At the ML-DFT-r2SCAN level, a-Fe-Si-P (18 at.% Si and 13 at.% P, balance Fe) (remark: a learned potential made the glass; the modulus is about 15% above a fully relaxed glass's) shows a Young's modulus of 160 GPa. According to ML-DFT-r2SCAN, O6TaTlW (space group R3) has an estimated band gap of 3.1 eV. At the ML-r²SCAN+rVV10 with HSE06 band edges level, single-layer Sb2Te3 supported on Ca2N (remark: this method failed a lab check) shows an electron barrier of -0.3 eV. According to ML-DFT-r2SCAN, La2NbO5 (space group P4/m) (remark: without LO-TO splitting) has a highest zone-center phonon of 764 cm⁻¹. At the ML-HSE06 on a learned potential's paths level, Zn vacancy diffusion in N2ZnZr (space group P6_3/mmc) (ion charge: 2, path: the easiest) shows a migration barrier of 1.0 eV. According to ML-HSE06 with spin–orbit coupling, Zn0.4375Cd0.5625S/GaAs0.625P0.0625Sb0.3125 on In0.36Ga0.64As(110) (remark: this method failed a lab check) has an electron barrier from the first layer into the second of 0.3 eV. According to ML-DD-RSH-CAM, As vacancy in MgCdAs4 (space group P4/mcc) (remark: further charges may be stable) has a transition level above valence band (+1/0) of 1.0 eV. According to ML-r²SCAN+rVV10, Y(SH)2Cl (space group P21/m) has an estimated band gap of 2.6 eV. At the ML-r²SCAN+rVV10 with HSE06 band edges level, the Ni(111)/Ca-terminated orthorhombic perovskite-type CaTiO3(010) interface shows an electron barrier of 1.1 eV. According to ML-r²SCAN+rVV10, IrSF (space group R-3m) has an estimated band gap of 1.4 eV. At the ML-DFT-r2SCAN level, Bi2K3O12TaV2 (space group P-1) shows an estimated band gap of 3.4 eV. According to ML-DFT-r2SCAN, Ba2O3Tc4 (space group Cmcm) has a formation energy of -1.5 eV per atom. According to ML-DFT-HSE06, As3BIn2O12(10-11) surface (space group P6_3/m) (from the bulk band edges) has an ionization energy of 9.1 eV. At the ML-r²SCAN with HSE06 band edges level, the VPt3–InGaP2(001) interface (remark: this method failed a lab check) shows an electron barrier of 0.9 eV. At the ML-r²SCAN+rVV10 level, AsCuInO5(101) surface (space group Pnma) shows an ionization energy of 6.5 eV. At the ML-r²SCAN+rVV10 with HSE06 band edges level, Fm-3m NaBr(100) on top of Fm-3m CaS(100) shows a valence offset (film less substrate) of -1.4 eV.